S31H16BiF13N2 (P1) by ML-r²SCAN+rVV10 => mean electron mass 6 electron masses
tetragonal Nb4Co5Sb5 (#82) by ML-r²SCAN => mean electron mass 1.7 electron masses
orthorhombic BeGe2O2(VO4)2 (#43) by ML-r²SCAN => mean electron mass 6 electron masses
monoclinic Fe3(SiO4)2(OH)2 (#14) by ML-r²SCAN+U => mean electron mass 21 electron masses
monoclinic SrIn2SnS6 (#15) by ML-r²SCAN+rVV10 => mean electron mass 0.3 electron masses
monoclinic Li2Cd3Cl8 (#12) by ML-r²SCAN+rVV10 => mean electron mass 0.5 electron masses
orthorhombic C12H8N2O6S (#31) by ML-r²SCAN+rVV10 => mean electron mass 7 electron masses
tetragonal Ga(OH)3 (#121) by ML-r²SCAN => mean electron mass 0.4 electron masses
triclinic Rb7CaZrNp7Pa7O45 (#2) by ML-r²SCAN => mean electron mass 17 electron masses
CrMn2SbO6 (P1) by ML-r²SCAN+U => mean electron mass 1.7 electron masses
orthorhombic KGe2N3 (#36) by ML-r²SCAN => mean electron mass 0.27 electron masses
SnN4·5H2O (C2/c) by ML-r²SCAN+rVV10 => mean electron mass 0.7 electron masses
orthorhombic Mg2TaN3 (#36) by ML-r²SCAN => mean electron mass 1.0 electron masses
monoclinic Rb2MgSn2Se4 (#12) by ML-r²SCAN+rVV10 => mean electron mass 0.4 electron masses
monoclinic ordered Cs1.5Rb0.5CuAs (#6) by ML-r²SCAN+rVV10 => mean electron mass 0.4 electron masses
monoclinic SnGe2As3 (#12) by ML-r²SCAN+rVV10 => mean electron mass 0.21 electron masses
monoclinic C12H10Br2 (#15) by ML-r²SCAN+rVV10 => mean electron mass 3 electron masses
rhombohedral TiHSCl (#160) by ML-r²SCAN+rVV10 => mean electron mass 1.7 electron masses
SrAlSi4N7 (P63mc) by ML-r²SCAN => mean electron mass 0.5 electron masses
monoclinic SrIrF5 (#15) by ML-r²SCAN => mean electron mass 2.2 electron masses
monoclinic CsTaV2O8 (#11) by ML-r²SCAN => mean electron mass 2.7 electron masses
NaSnB9O15 (R3c) by ML-r²SCAN => mean electron mass 3 electron masses
tetragonal CaBi2O2F4 (#139) by ML-r²SCAN => mean electron mass 0.5 electron masses
triclinic H15C8Br3ClO3F (#2) by ML-r²SCAN+rVV10 => mean electron mass 7 electron masses
orthorhombic tin(II) bromide (#62) by ML-r²SCAN+rVV10 => mean electron mass 0.6 electron masses
orthorhombic La3MoO7 (#63) by ML-r²SCAN+U => mean electron mass 2.0 electron masses
monoclinic K2PbCu2Br6 (#12) by ML-r²SCAN+rVV10 => mean electron mass 0.5 electron masses
orthorhombic AsPO3 (#46) by ML-r²SCAN+rVV10 => mean electron mass 1.5 electron masses
orthorhombic Ba3AlF9 (#62) by ML-r²SCAN => mean electron mass 0.6 electron masses
tetragonal ordered Li4In0.5Ga0.5BiO6 (#107) by ML-r²SCAN+rVV10 => mean electron mass 0.5 electron masses
monoclinic CaAg2RuF8 (#10) by ML-r²SCAN => mean electron mass 27 electron masses
monoclinic Li2BeO2 (#3) by ML-r²SCAN => mean electron mass 0.6 electron masses